Surrogate-model predictions

When C2/m As2Te3(001) on R-3m Ba2PCl(01-12) is calculated with ML-r2SCAN+rVV10, the work of separation is 0.58 J/m².